Machine-learning estimates, not calculations

Calculations on Ag on B's site next to Si on As's site in cubic BAs in F-43m with ML-HSE06 yield an E_bind (positive = bound) for Fermi energy at the conduction band edge of -0.83 eV. Calculations on Ba on Ga's site next to Li on Zn's site in InGaZnO4 in P2/m (an ordered alloy) with estimated HSE06 yield an E_bind (positive = bound) for Fermi energy at mid-gap of 0.04 eV. With ML-estimated HSE06, we obtain for B on Hf's site next to a vacancy of Hf in monoclinic HfO2 in P21/c an E_bind (positive = bound) for B(Hf)′ + V(Hf)′′′′ ⇌ (B(Hf)-V(Hf))′′′′′ of 0.41 eV. Calculations on a P–Co defect pair (P(O)–Co(i)) in baddeleyite (ZrO2) with surrogate HSE06 yield an E_bind (positive = bound) for P(O)′ + Co(i)′ ⇌ (P(O)-Co(i))′′ of 0.48 eV. With ML-estimated HSE06, we obtain for Ca on Mo's site next to interstitial Na in 2H-MoS2 in P63/mmc an E_bind (positive = bound) for Fermi energy at the conduction band edge of 0.91 eV. Calculations on Mn on Ga's site next to Y on Ga's site in wurtzite GaN in P63mc with ML-HSE06 yield an E_bind (positive = bound) for neutral pair from neutral constituents of 0.24 eV. With ML-predicted HSE06, we obtain for a H–K defect pair (H(i)–K(i)) in bixbyite Y2O3 an E_bind (positive = bound) for H(i)′ + K(i)^• ⇌ (H(i)-K(i))^× of 0.46 eV. Calculations on a vacancy of N next to a vacancy of Si in β-Si3N4 in P63/m with ML-estimated HSE06 yield an E_bind (positive = bound) for neutral pair from neutral constituents of 5.27 eV. Calculations on Si on Cd's site next to a vacancy of Te in zinc-blende CdTe in F-43m with ML-estimated HSE06 yield an E_bind (positive = bound) for Fermi energy at mid-gap of -0.56 eV. Calculations on a S–S defect pair (S(C)–S(C)) in zinc-blende SiC with estimated HSE06 yield an E_bind (positive = bound) for S(C)^•• + S(C)^•• + e⁻ ⇌ (S(C)-S(C))^••• of -1.3 eV. Calculations on F on O's site next to interstitial Mn in bixbyite In2O3 in Ia-3 with surrogate HSE06 yield an E_bind (positive = bound) for neutral pair from neutral constituents of 0.08 eV. Calculations on a Sc–C defect pair (Sc(Mg)–C(i)) in B1 MgO with estimated HSE06 yield an E_bind (positive = bound) for Fermi energy at the valence band edge of -2.07 eV.